Surrogate-model predictions

Calculations on a film of orthorhombic TiGe2(010) on hexagonal GaN(11-20) with estimated r2SCAN+rVV10 (remark: this method failed a lab check: work of separation) yield a work of separation W_sep of 1.57 J/m².
Calculations on P-31c Ti3O(0001) on Pmmn Ag3Sn(100) with estimated r2SCAN+rVV10 yield a work of separation W_sep of 3.29 J/m².
Calculations on a film of cubic TaIr3(111) on InSe(0001) [P63/mmc] with estimated r2SCAN+rVV10 (remark: this method failed a lab check: work of separation) yield a work of separation W_sep of 1.04 J/m².
Calculations on a film of 3C-Ag(110) on trigonal La2O2Se(0001) with estimated r2SCAN+rVV10 (remark: this method failed a lab check: work of separation) yield a work of separation W_sep of 0.73 J/m².